* Im-3m Na(110) on R-3c GaF3(01-12): ML-r2SCAN+rVV10 (remark: this method failed a lab check) work of separation 1.60 J/m^2
* Gd6PtCl10 [P-1, No. 2]: ML-HSE06 predicted Eg 0.97 eV
* YTa2O5 [C2/c, No. 15]: ML-r2SCAN+U rigidity modulus 76 GPa
* Mg2Ga2Ag11Sn3 [Pm-3m, No. 221]: ML-r2SCAN formation energy per atom 0.01 eV/atom
* Ca2Hf7O16 [R-3, No. 148], interstitial Ca diffusion, ion charge: 2, path: the easiest: ML-r2SCAN on a learned potential's paths migration energy 1.50 eV
* Li4CdO3 [R-3m, No. 166]: ML-r2SCAN rigidity modulus 62 GPa
* monolayer SnSe2 on PtTe2: ML-r2SCAN+rVV10 unrelaxed separation energy per unit area 0.31 J/m^2
* LuNbO4 [P2/c, No. 13], substitutional N on the O site, Δμ at the growth limit of lowest defect ΔHf: ML-r2SCAN with HSE06 band edges (remark: further charges may be stable) defect formation energy at mid-gap 1.80 eV
* RaBaHfSnO6 [F-43m, No. 216]: ML-r2SCAN conduction-band effective mass 0.35 m_e
* Tm5AsO5 [C2/m, No. 12]: ML-r2SCAN rigidity modulus 68 GPa
* RbO3 [Aea2, No. 41]: ML-HSE06 with spin-orbit coupling where it matters, over all directions conduction-band effective mass 8.0 m_e
* Mg3Ir2 [I4/mmm, No. 139]: ML-r2SCAN predicted Eg 0.00 eV
* I4/mmm Bi2O2Se(112) with an I4/mmm TiAl3(001) overlayer: ML-r2SCAN+rVV10 with HSE06 band edges (remark: this method failed a lab check) n-type barrier height -0.60 eV
* a-B8Fe27Mo65: ML-r2SCAN (remark: a learned potential made the glass; the modulus is about 15% above a fully relaxed glass's) elastic modulus 167 GPa
* amorphous Ge0.5Ta0.5O1.93N0.21 on GaAs: ML-r2SCAN with hybrid band edges (remark: a learned potential made the glass; this method failed a lab check) conduction-band offset ΔEc (Ge0.5Ta0.5O1.93N0.21 minus GaAs) 1.23 eV
* P63/mmc Co(0001) on C2/c CaAl4O7(110): ML-r2SCAN+rVV10 with HSE06 band edges (remark: this method failed a lab check) n-type barrier height 2.26 eV
* NiAuO2 [P63/mmc, No. 194]: ML-r2SCAN+U rigidity modulus 47.2 GPa
* Ga4AsN3 [P-43m, No. 215]: ML-r2SCAN r2SCAN electronic dielectric constant 7.56
* Ni3Pt5 [Amm2, No. 38]: ML-r2SCAN rigidity modulus 79 GPa
* interface of Ga0.875In0.125As with GaP, coherently strained to (001)-oriented GaAs: ML-HSE06 + spin-orbit coupling (remark: this method failed a lab check) band offset VBM(In0.125Ga0.875As) − VBM(GaP) 0.34 eV
* titanium in ruthenium at 400 K: ML-r2SCAN free energy change per solute atom on segregation from the bulk to grain boundaries -0.28 eV
* Y4Lu6Hf5O25 [P-6m2]: ML-r2SCAN conduction-band effective mass 0.77 m_e
* Mn3V14Cr3Si [P63/mmc]: ML-r2SCAN formation energy per atom -0.07 eV/atom
* 1L-PdS2/Cu(110) interface: ML-r2SCAN+rVV10 with HSE06 band edges (remark: this method failed a lab check) n-type barrier height 0.57 eV